ML estimates for possibly hypothetical materials (not first-principles results).

Ta3Ru8Al3Sn2 (Pm-3m) | ML-HSE06+D3 | estimated band gap: 0.12 eV
Cd3GeP6 (Pnn2) | ML-DFT-HSE06 | estimated band gap: 1.56 eV
ordered Hf₀.₂₅Ti₀.₇₅O₂ (No. 1) | ML-GW (G0W0 from r²SCAN) | estimated band gap: 4.38 eV
Ir(OH)₃ (No. 19) | ML-DFT-HSE06 | estimated band gap: 3.61 eV
Na3Bi3Te2S4 (I4/mmm) | ML-DFT-HSE06 | estimated band gap: 0.98 eV
Na₈Ac₂₈ZnCd₇P₃₆ (No. 2) | ML-DFT-HSE06 | estimated band gap: 1.16 eV
ordered ZnTe₀.₇₅S₀.₂₅ (No. 156) | ML-DFT-HSE06 | estimated band gap: 1.20 eV
Sr₂BiBO₅ (No. 69) | ML-DFT-HSE06 | estimated band gap: 3.28 eV